Neither calculated nor measured, every value below is a machine-learned model's estimate of what the named method would find. Some random noise has been added.

Based on surrogate DFT-r2SCAN, the segregation energy (energy change on moving the dopant from inside the semiconductor to its most stable interface site) for the Zr_i defect at the plane of contact between CoSi and Ge(100) (remark: an idealized interface) is estimated at -3.32 eV.
Method: surrogate DFT-HSE06; property: interstitial trapping energy; structure: the Ti_i defect trapped by a vacancy decorated with four C on adjacent substitutional sites in Si (remark: all defects neutral); value: about 3.84 eV.
Surrogate DFT-HSE06 predicts the binding energy (positive if they attract) (between neutral defects) for a zinc–niobium defect pair (Zn_Cd–Nb_i) in zinc blende CdTe (F-43m) to be about 0.8 eV.
For the association energy (positive = bound) for neutral pair from neutral constituents for Mo_Zn–Zn_i in zinc-blende ZnS (F-43m), the surrogate DFT-HSE06 value is 1.5 eV.
Our surrogate DFT-r2SCAN estimate of the interfacial segregation energy for tungsten at an interstitial site in the interfacial region of PtSn$_{4}$/Si(110) (remark: an idealized interface) is about -2.0 eV.
Here the interstitial binding energy (relative to the existing neutral cluster and a distant neutral interstitial, positive if bound) for a cluster of four Sb substituted next to a vacancy in α-Ge after capturing the Ni_i defect is given by surrogate DFT-HSE06 as 2.10 eV.
Within the surrogate DFT-HSE06 approximation, the cumulative binding energy for the dopant-decorated vacancy Al2NV in diamond cubic Si (Fd-3m) (remark: all defects neutral) takes the value 4.4 eV.
Surrogate DFT-HSE06 | Cl on C's site next to interstitial Al in 4H-SiC (P63mc) | binding energy (positive if they attract) (between neutral defects) | about -0.4 eV
The surrogate DFT-r2SCAN result for the interface segregation energy (lowest-energy interface site minus semiconductor bulk site) of a single gold interstitial at the plane of contact between Pd$_{3}$Pb and SiGe(100) (remark: an idealized interface) is about -2.83 eV.
For the total cluster binding energy of the C2InV complex in diamond cubic Si (Fd-3m) (remark: all defects neutral), surrogate DFT-HSE06 yields 2.54 eV.
At the surrogate DFT-HSE06 level, the full dissociation energy (cost of separating the cluster into a vacancy and individual dopants, all neutral) for a monovacancy with one N and one S substituted in its first shell in diamond-cubic Ge (Fd-3m) is 4.3 eV.
Surrogate DFT-r2SCAN puts the interface segregation energy (lowest-energy interface site minus semiconductor bulk site) for substitutional selenium on the Si site at the boundary between Si(110) and a film of Sr$_{5}$Ge$_{3}$ (remark: an idealized interface) at -2.80 eV.
Next is selenium at a site normally held by Si at the interface between WSi$_{2}$ and SiGe(100) (remark: an idealized interface), where surrogate DFT-r2SCAN puts the segregation energy (minimum dopant energy over interface sites minus its energy within the semiconductor) at -1.6 eV.
Within the surrogate DFT-HSE06 approximation, the E_b (neutral defects, positive if bound) for a La–Zn defect pair (La_Ge–Zn_i) in zinc-blende Si0.5Ge0.5 (compositionally ordered alloy) takes the value about 2.94 eV.
